Machine-learning estimates, not calculations

Formula	Functional	Remark	Result
Im-3m W(110) on C2/m As2Te3(201)	ML-estimated r2SCAN+rVV10	this method failed a lab check: work of separation	separation work 2.7 J/m2
Pm-3m AuZn(110) on I-42d CuInS2(101)	ML-estimated r2SCAN+rVV10	this method failed a lab check: work of separation	separation work 1.1 J/m2
Pm-3m ScRh3(100) on P63/mmc Zr2InN(0001)	ML-estimated r2SCAN+rVV10	-	separation work 5.9 J/m2
TaB(010)/HgCdO2(100)	ML-estimated r2SCAN+rVV10	this method failed a lab check: work of separation	separation work 3.8 J/m2
NbIr3(110)/NdSF(001)	ML-estimated r2SCAN+rVV10	this method failed a lab check: work of separation	separation work 2.2 J/m2
Lu(0001)/Mo2B(001)	ML-estimated r2SCAN+rVV10	-	separation work 3.8 J/m2
CuAu(101) on TiSi2(111) (C49 structure)	ML-estimated r2SCAN+rVV10	this method has passed no lab check, and failed one on pairs that react	ideal work of separation (W_sep) 2.4 J/m2
Zr(0001) in contact with NiSi(011)	ML-estimated r2SCAN+rVV10	this method has passed no lab check, and failed one on pairs that react	ideal work of separation (W_sep) 4.2 J/m2
P63/mcm Hf5Si3(10-11) on P21/c PrCuS2(001)	ML-estimated r2SCAN+rVV10	this method failed a lab check: work of separation	separation work 2.2 J/m2
SrHg(100)/LaSb(100)	ML-estimated r2SCAN+rVV10	-	separation work 1 J/m2
ZrN(100)/ZnAl2S4(100)	ML-estimated r2SCAN+rVV10	this method failed a lab check: work of separation	separation work 1.3 J/m2
Nb(100)/ScB2(0001)	ML-estimated r2SCAN+rVV10	-	separation work 7.1 J/m2